Estimates, from a fitted model

For each compound: ML-estimated compression modulus [GPa]; ML-estimated Debye temperature θ_D [K]; ML-estimated shear modulus [GPa]; ML-estimated formation enthalpy [eV/atom]; ML-estimated melting point [kelvin]
Ce2Co2GeC2 is 120 334 58 -0.54 1592
Y4Pt3O12 is 200 427 85 -2.5 2044
SnV2Te7 [Pa-3] is 33 156 13.1 -0.28 948
Ba2ZrTe3O10 is 46 270 26.6 -2.3 1417
Nb2Li is 110 309 34.8 0.11 1508
CdAg4Cu2O5 is 90 210 19.3 -0.56 1103
NaAg is 26 173 8.9 0.01 626
Ge0.7Si0.3F4 [I-43m] is 12 221 8.6 -2.8 326
Ba2SrTeO6 is 110 368 50 -2.7 2292
LiZn2CdF7 is 78 356 29.6 -2.7 1090
EuAg2Sb2Te2Se5 is 41 163 16.3 -0.53 911
K2PdBr6 is 16 142 6.7 -1.1 686
Ba2MnSiO6 is 90 380 46.5 -2.9 1850
Nb0.75W0.25 is 200 286 52 -0.04 2691
Ba2SrCaSb2O is 41 217 25.1 -1.8 1620
Rb3Mn3Al2H15 is 25 313 15.2 -0.22 754
H2Mg2O5Si is 70 600 44.0 -2.6 1315
Hf0.5Mn0.5Ni is 150 287 52 -0.39 1598
Nb2Te is 100 279 48.0 -0.35 1954
Cd0.4Zn0.6O is 130 340 33.6 -1.6 1786
Ni3Pd5 is 180 327 61 -0.04 1596
CoRh2Se4 is 90 261 37.7 -0.44 1228
SrSi2MnO6 is 90 505 54 -3.1 1517
CeHSeO5 is 61 342 29.9 -2.0 1142
SeN is 13 172 8.0 0.61 391
Fe0.96Mn0.04 [Fm-3m] is 150 465 81 0.03 1654
CaFe2Co2As4 is 100 333 56 -0.46 1311
V3Sb6.24Te0.76 is 80 247 42.2 -0.21 1261
F3S5 is 10 181 5.8 -0.76 293
HoSBr7 is 11 125 6.3 -0.9 538
Ir0.1Cu0.9 is 160 318 54 0.02 1271
CoSb6Te2 is 50 204 26.2 -0.12 852